Output of a DFT surrogate (not simulated directly):

compound; space group; case; theory; remark; result
ordered Zn0.125Cd0.875Se; F-43m, no. 216; cadmium-on-zinc antisite, at the chemical potential limit most favorable to the defect; ML-r2SCAN+rVV10 with HSE06 band edges; further charges may be stable; ΔH_f (E_F = E_VBM + E_g/2) -0.10 eV
Ti2NiZn2; C2/m, no. 12; -; ML-PBEsol; -; compression modulus 135 GPa
Ag6MnZrS8; F-43m, no. 216; -; ML-r2SCAN; -; elastic shear modulus 8.1 GPa
NaLi2Mn3HgO8; Pc, no. 7; T/K = 300; ML-r2SCAN+U; -; κ_L (isotopically pure) 3.9 W/m·K
Rb4Nb5Mo18N28; Pmm2, no. 25; -; ML-r2SCAN; -; estimated electronic band gap 0.00 eV
Ir3Be2Si; P-3m1, no. 164; (0001) slab; ML-LDA; -; surface energy per unit area 2.82 J m⁻²
MnPd5As; Cmc21, no. 36; (010) slab; ML-r2SCAN; -; ΔE_H2O* (r2SCAN) -0.44 eV
Ga35Se65 glass (at.%); -; -; ML-r2SCAN; a learned potential made the glass; static k value 11.1
CsNbO(SO4)2; Pnma, no. 62; (112) slab; ML-RPBE; -; E_ad of N using RPBE 2.62 eV
ordered Sb2Te0.5Se2.5; Cm, no. 8; tellurium vacancy; ML-DD-RSH-CAM; further charges may be stable; ε(1-/0) − E_v 0.29 eV
SiO2; Cc; Al on Si's site; ML-DD-RSH-CAM; further charges may be stable; ε(1-/0) − E_v 3.99 eV
GeRhPd; Cmcm; -; ML-r2SCAN; -; compression modulus 187 GPa